Neural-network predictions for known or invented materials (not first-principles results)

Crystal, Symmetry, Case, Theory, Remark, Result
Sn15.6Al13Ge5.4Mg2.2O63.8 glass, -, -, ML-r2SCAN, a learned potential made the glass, static dielectric constant 12
BaSbHfO6, "P-31c, trigonal", -, ML-r2SCAN, -, estimated band gap 0.0 eV
LaAgZnF6, "P-31c, trigonal", -, ML-r2SCAN, -, energy of formation -3.0 eV per atom
"Ge0.9375Si0.0625/Sn0.03125Ge0.96875 interface, strained to Ge (110)", -, -, ML-HSE06 + spin-orbit coupling, this method failed a lab check, hole barrier from the first layer into the second -0.1 eV
NiAl2Ge, "Pnma, orthorhombic", -, ML-r2SCAN, -, plasma frequency 4.3 eV
AgBi2O2(AsO4), Pna21, (110) surface, ML-r2SCAN+rVV10, -, ionization potential 5.6 eV
Hf2SnB, P63/mmc, "Hf and B on each other's sites, charge: 0", ML-r2SCAN, -, energy to exchange two nearby atoms 6.8 eV
PdBi2/single-layer GaTe junction, -, -, ML-r2SCAN+rVV10 with HSE06 band edges, this method failed a lab check, electron barrier 0.4 eV
Rh(111)/single-layer HfS2 junction, -, -, ML-r2SCAN+rVV10 with HSE06 band edges, this method failed a lab check, electron barrier 0.6 eV
In3BiF6(01-15), "R-3, rhombohedral", from the bulk band edges, ML-HSE06, -, ionization potential 5.2 eV
Ti2Si3S, Cmcm, -, ML-r2SCAN, -, energy of formation -0.8 eV per atom
"LaSc0.25Ga0.75O3/NaTaO3 interface, strained to Ba0.5Ca0.5SnO3 (001)", -, -, an ML model of a dielectric-dependent hybrid + spin-orbit coupling, this method failed a lab check, electron barrier from the first layer into the second -2.2 eV
YbAg2Si2, "I4/mmm, tetragonal", -, ML-r2SCAN, -, shear modulus 49 GPa
SiSbTeSe glass (atomic ratio Si:Sb:Te:Se = 10:16:62:12), -, -, ML-r2SCAN+D3, a learned potential made the glass, formation energy 0.0 eV/atom
NbGa16, "Cmcm, orthorhombic", "pair of Nb_Ga and Ga_Nb antisite defects, charge: 0", ML-r2SCAN, -, energy to exchange two nearby atoms 1.9 eV
Rb3Np2Cr2CdS3O21, "P2, monoclinic", -, ML-HSE06, -, estimated band gap 3.3 eV
Sm2SnO2S3, "Pnma, orthorhombic", -, ML-r2SCAN, without LO-TO splitting, top optical phonon 571 cm⁻¹
CaGe3Se4, "Pm, monoclinic", -, ML-DD-RSH-CAM with spin-orbit coupling, -, estimated band gap 0.9 eV
Ti5Sn3O, "I4/mcm, tetragonal", -, ML-PBEsol, -, resistivity at 300 K 110 μΩ cm
Cu5(NH3)4(CN)6, "P2_1/c, monoclinic", -, ML-r2SCAN+rVV10, -, mean electron mass 3 electron masses
GaAuAl2, "Cmcm, orthorhombic", -, ML-r2SCAN, -, plasma frequency 6.4 eV
KBr(001)–Sn(100) interface, -, -, ML-r2SCAN+rVV10, this method failed a lab check, work of separation 0.3 J/m²
Y3Co6Pd5, Pmmn, -, ML-r2SCAN, -, plasma frequency 3.1 eV
TiNbV2Si2, "P4mm, tetragonal", -, ML-r2SCAN, -, bulk modulus 182 GPa
MgVSiO4, "Cmcm, orthorhombic", -, ML-r2SCAN, -, energy of formation -2.8 eV per atom
YAlO3(010)–K(110) interface, -, -, ML-r2SCAN+rVV10 with HSE06 band edges, -, electron barrier 3.0 eV
PtVO4, Pma2, (100) surface, ML-r2SCAN, -, surface energy 0.9 J/m²
KSb, "P2_1/c, monoclinic", carbon dopant on an antimony site, ML-r2SCAN+rVV10 with HSE06 band edges, further charges may be stable, transition level above valence band (0/-1) 1.0 eV
Zn4Ti3N6(0001), "R-3m, rhombohedral", -, an ML model of the study of adsorption in HSE06 (starting from r2SCAN's structures), -, adsorption energy of S by HSE06 -0.6 eV
BaBeTe2(101), "I-42d, tetragonal", -, ML-r2SCAN+rVV10, -, surface energy 0.5 J/m²
bismuth-II, -, dilute solid solution of yttrium, ML-r2SCAN+rVV10, -, heat of solution from its element -1.3 eV
"CaGe0.5Zr0.5O3/PbTiO3 interface, strained to SrTiO3 (001)", -, -, an ML model of a dielectric-dependent hybrid + spin-orbit coupling, this method failed a lab check, electron barrier from the first layer into the second -2.6 eV